Estimates for ideal, clean interfaces

When Pnma PtGe(011) on I-42d CuAlTe2(103) is calculated with ML-r2SCAN+rVV10 (remark: this method failed a lab check: work of separation), the work per unit area to separate the interface into two free surfaces is 0.77 J/m^2.